At the ML-r2SCAN level, YNi₃ deposited on AlSb(110) shows an interface energy of 0.06 J m⁻².
According to ML-HSE06, on the structure from r2SCAN+U, La₃Am₂GaO₉ (P1, triclinic) has an electronic dielectric constant of 4.21.
According to ML-r2SCAN and r2SCAN+rVV10, LaLu₃S₆ (P2₁/m, monoclinic) has an electronic dielectric constant of 6.35.
According to ML-r2SCAN+rVV10, RbYMnB₂Se₅ (P1̄, triclinic) has an effective mass of electrons of 1.90 m_e.
According to ML-r2SCAN+rVV10, the (001) surface plane of La₅Si₂Ag₂ (Cmce, orthorhombic) has a WF of 2.74 eV.
At the ML-r2SCAN+rVV10 level, Ca₄MnS₅ (I4̄, tetragonal) shows a shear modulus μ of 7.9 GPa.
According to ML-r2SCAN+rVV10, FrCaAlF₆ (Imma, orthorhombic) has an estimated band gap E_g of 7.47 eV.
According to ML-r2SCAN, the (111) surface plane of RbAcTe₂ (Fm3̄m, cubic) (from the bulk band edges) has an E_vac − E_VBM of 3.04 eV.
At the ML-HSE06 level, Ru₂InSe₂S (Cc, monoclinic) shows a ΔE_f of -0.49 eV atom⁻¹.
At the ML-r2SCAN+rVV10 with HSE06 band edges level, an Ir(001)/TiO2-terminated SrTiO₃(001) stack shows an n-type SBH of 0.69 eV.
At the ML-r2SCAN level, PtW₂Mn (Fm3̄m, cubic) shows an estimated band gap E_g of 0.00 eV.
At the ML-r2SCAN+rVV10 level, hexagonal MoS₂(0001) covered by orthorhombic RbO(001) (remark: this method failed a lab check) shows a work per unit area to separate the interface into two free surfaces of 0.42 J m⁻².
According to ML-r2SCAN, the (310) surface of Mo2SnO6 (Pbcn) has a WF of 5.06 eV.
According to ML-r2SCAN+rVV10, the Sb_Ca + Ca_Sb antisite pair in ordered Sr₀.₆Ca₀.₄Sb₂ (I4/mmm, tetragonal) (charge: 0) has an energy cost of swapping two nearby atoms of 1.14 eV.
According to ML-r2SCAN, KCr₃Se₃ (P6₃/m, hexagonal) has an estimated band gap E_g of 0.91 eV.
At the ML-r2SCAN, quasi-harmonic to first order level, NiMg₂Ge (Cmcm, orthorhombic) shows an α_V/3 at room temperature (r2SCAN) of 16.8 ×10⁻⁶ K⁻¹.